Neural-network predictions for real and hypothetical materials (not calculations)

Compound & Theory & Remark & Separation work [J m⁻²] \\
\hline
antifluorite Na$_2$Te (111) deposited on tetragonal SrO$_2$ (001) & ML-r2SCAN+rVV10 & this method failed a lab check & 0.37 \\
trigonal HfS$_2$ (0001) deposited on rhombohedral Y$_6$WO$_{12}$ (10$\bar{1}$1) & ML-r2SCAN+rVV10 & this method failed a lab check & 0.71 \\
orthorhombic NiSi (111) deposited on tetragonal Zr$_3$GeO$_8$ (001) & ML-r2SCAN+rVV10 & this method failed a lab check & 1.61 \\
antifluorite Na$_2$Te (110) deposited on tetragonal La$_2$O$_2$Te (101), fit 2 & ML-r2SCAN+rVV10 & this method failed a lab check & 0.66 \\